Ag2GeSnSe4 (space group Pmn21) by ML-HSE => predicted E_gap 1.6 eV
NaAcCrH6 (space group P-6m2) by ML-HSE => predicted E_gap 0.1 eV
Bi2In3S7 (space group R3) by ML-HSE => predicted E_gap 0.1 eV
C8H8Ga2Pt16 (space group P21/c) by ML-HSE => predicted E_gap 0.0 eV
RbYSnO4 (space group P4/nmm) by ML-HSE => predicted E_gap 4.2 eV
Au3AsS4 (space group I-42m) by ML-HSE => predicted E_gap 0.0 eV
Ti3Pd (space group Cmcm) by ML-HSE => predicted E_gap 0.0 eV
C5H8N6O (space group P-1) by ML-G0W0 with spin-orbit coupling => predicted E_gap 5.8 eV
RaSb2F12 (space group R-3) by ML-HSE => predicted E_gap 7.4 eV
Sr16Hf7MoO32 (space group P1) by ML-PBE0 => predicted E_gap 3.3 eV
RhPd4Ga2Ge (space group Pbam) by ML-HSE => predicted E_gap 0.0 eV
Cs4K15Li3Au2Br28 (space group C2/m) by ML-HSE => predicted E_gap 1.7 eV
Ca3(ScO3)2 (space group R-3c) by ML-DD-r2SCANH => predicted E_gap 6.6 eV
Na2La3YAl2S10 (space group P1) by ML-HSE06+D3 => predicted E_gap 3.1 eV
Ba2IrGa2 (space group R-3m) by ML-HSE => predicted E_gap 0.0 eV
C12H20N2O2S (space group P-1) by ML-HSE => predicted E_gap 4.7 eV